Surrogate-model predictions

monoclinic HfO2, Br_O-Si_Hf complex by ML-estimated HSE06 => binding energy (positive if they attract) (Br_O(+1) + Si_Hf(-2) → Br_O–Si_Hf(-1)) 1.66 eV